Surrogate-model predictions

According to ML-estimated HSE06, the Ni_i-W_Hf associate in monoclinic HfO2 (P21/c) (remark: shallow levels aren't counted) has a (2-/1-) thermodynamic transition level above the valence band edge of 5.17 eV.
At the ML-estimated HSE06 level, C on O's site next to interstitial Li in alpha-quartz SiO2 (P3221) (remark: shallow levels aren't counted) shows a (0/1+) thermodynamic transition level above the valence band edge of 3.28 eV.
At the estimated HSE06 level, the Co_i-Sb_C associate in 4H-SiC (remark: shallow levels aren't counted) shows a (2+/3+) thermodynamic transition level above the valence band edge of 0.06 eV.
According to surrogate HSE06, the Mn_i-Cr_i associate in Si-I (remark: shallow levels aren't counted) has a (1+/2+) thermodynamic transition level above the valence band edge of 0.37 eV.
At the ML-predicted HSE06 level, the Zn_Al-Hf_Al associate in theta-Al2O3 (remark: shallow levels aren't counted) shows a (2-/1-) thermodynamic transition level above the valence band edge of 6.19 eV.